Q: What does an ML model of a dielectric-dependent hybrid + SOC give for a SrHfO3/BaxSr1−xTiO3 (x = 0.5) heterostructure on a (001) PbSnO3 substrate (remark: this method failed a lab check)?
A: The electron barrier from the first layer into the second is -2.37 eV.

Task: estimate the ML-r²SCAN result for a (010) slab of In3Ga8Sn3 [Immm, orthorhombic].
Answer: work function 4.20 eV

Q: What does ML-r²SCAN give for PaO(PO4) [C2/c, monoclinic]?
A: The formation energy is -3.17 eV/atom.

Q: What does ML-r²SCAN give for K6MgSnF14 [P21/m, monoclinic]?
A: The mean electron effective mass is 12.1 m_e.

Task: estimate the ML-r²SCAN result for amorphous Si0.5Al0.25Ca0.25O0.51N0.74 (remark: a learned potential made the glass).
Answer: static dielectric constant 10.1

Task: estimate the ML-r2SCAN with HSE06 band edges result for Pd2B on InGaP2(110) (remark: this method failed a lab check).
Answer: electron barrier 0.89 eV

Task: estimate the ML-r2SCAN+rVV10 result for HgMo2Br4 [P-421c, tetragonal].
Answer: hole mass 3.6 m_e

Q: What does ML-r2SCAN+rVV10 give for Ba2As8PIO16 [Pbcm]?
A: The predicted band gap is 3.27 eV.

Q: What does ML-HSE06 give for the point defect Cl_O in MgZn4O5 [P3m1, trigonal] (remark: further charges may be stable)?
A: The transition level above valence band (+1/0) is 2.68 eV.

Task: estimate the ML-r²SCAN result for GaIr6Pd3Pt2 [P63/mmc].
Answer: phonon-limited resistivity at 300 K 31.3 μΩ cm

Task: estimate the ML-r2SCAN+rVV10 with HSE06 band edges result for Pbcn V2C(110) on P63/mmc GaSe(0001) (remark: this method failed a lab check).
Answer: electron barrier 1.06 eV

Q: What does ML-r²SCAN give for Ga deposited on Al2O3 (remark: a learned potential made the glass; this method failed a lab check)?
A: The effective work function is 3.97 eV.

Task: estimate the ML-r²SCAN result for amorphous Si0.62Ta0.31Sc0.07O1.54N0.39 (remark: a learned potential made the glass).
Answer: formation energy -2.52 eV/atom

Task: estimate the ML-r2SCAN+rVV10 result for amorphous As24Sb27Se49 (at.%) (remark: a learned potential made the glass).
Answer: Young's modulus 19.0 GPa

Task: estimate the ML-HSE06 with spin-orbit coupling result for AuIn2Se4 [I-4, tetragonal].
Answer: predicted band gap 0.00 eV

Q: What does ML-r2SCANh give for CaMg3GeN4 [I41/a, tetragonal]?
A: The electronic permittivity is 4.70.

Q: What does ML-HSE06 give for the point defect V_O in C5H6OS [P21/c, monoclinic] (remark: further charges may be stable)?
A: The transition level above valence band (+1/0) is 0.28 eV.

Task: estimate the ML-r²SCAN result for Sr3C4Pd4 [Immm, orthorhombic].
Answer: bulk modulus 92 GPa

Q: What does ML-r2SCAN with HSE06's shift give for amorphous SiO2–Al2O3–Y2O3 (52.9 mol% SiO2, 24.3 mol% Al2O3, 22.8 mol% Y2O3) (remark: a learned potential made the glass; this method failed a lab check)?
A: The predicted Tauc gap is 6.27 eV.

Task: estimate the ML-r2SCAN with HSE06's shift result for amorphous W26Te20S54 (at.%) (remark: a learned potential made the glass; this method failed a lab check).
Answer: predicted Tauc gap 1.54 eV

Task: estimate the ML-r²SCAN result for amorphous Zr48Nb32Si7P13 (at.%) (remark: a learned potential made the glass).
Answer: formation energy -0.41 eV/atom

Q: What does ML-r2SCAN+rVV10 give for amorphous Ta67Nb20La13 oxide (remark: a learned potential made the glass)?
A: The formation energy is -3.10 eV/atom.

Q: What does ML-r2SCAN with HSE06 band edges give for the point defect Gd_Zn in Zn2TeS [Cm, monoclinic] (remark: further charges may be stable; 4f levels left out)?
A: The transition level above valence band (+1/0) is 2.04 eV.

Task: estimate the ML-DD-RSH-CAM result for the point defect P_Ge in orthorhombic Ca2Ge (remark: further charges may be stable).
Answer: transition level above valence band (+1/0) 0.67 eV

Task: estimate the ML-r²SCAN result for InP(110) covered by Sc.
Answer: interface energy -3.61 J/m²

Task: estimate the ML-r²SCAN result for Zn3O(SeO4)2 [P21/m, monoclinic].
Answer: electronic permittivity by r2SCAN 3.21

Task: estimate the ML-r²SCAN result for Ta3S4 [P63/m].
Answer: phonon-limited resistivity at 300 K 245 μΩ cm

Task: estimate the ML-r2SCAN+rVV10 result for C14H17ClN2OTe2 [P-1, triclinic].
Answer: hole mass 5.2 m_e

Task: estimate the ML-r2SCAN with HSE06 band edges result for the point defect V_F in Bi3O4F [P21/c, monoclinic] (remark: further charges may be stable).
Answer: transition level above valence band (0/-1) 3.22 eV

Task: estimate the ML-r²SCAN result for Ni3Zn2Si [Cmmm, orthorhombic].
Answer: plasma frequency 6.20 eV

Q: What does ML-r2SCAN with HSE06 band edges give for ZnO(0001) covered by TaGe2 (remark: this method failed a lab check)?
A: The electron barrier is -0.63 eV.

Q: What does ML-r2SCAN+rVV10 with HSE06 band edges give for P-421c Pd4Se(100) on top of F-43m ZnTe(111)A, coincidence cell 4 (remark: this method failed a lab check)?
A: The electron barrier is 1.37 eV.